Machine-learning estimates, not calculations

With surrogate r2SCAN+rVV10, we obtain for R-3m KLaS2(10-14) deposited on I-42d CuGaS2(101) a work of separation of 0.62 J m⁻².
Calculations on P6/mmm LaCu2(0001) deposited on Fm-3m GdSb(100) with surrogate r2SCAN+rVV10 yield a work of separation of 1.87 J m⁻².